# ML estimates for known or invented materials

compound, theory, remark, work of separation [J/m²]
Pt(111) on MoSi-ended Mo5Si3(110) (W5Si3 structure), ML-r²SCAN+rVV10, this method failed a lab check, 4.95
potassium(110)/carbon(001) (diamond type), ML-r²SCAN+rVV10, this method failed a lab check, 1.31
tantalum(110)/trigonal boria-structured boron oxide (01−11), ML-r²SCAN+rVV10, this method failed a lab check, 0.87
rhenium(0001)/wolframite-structured indium tantalate (010), ML-r²SCAN+rVV10, this method failed a lab check, 1.81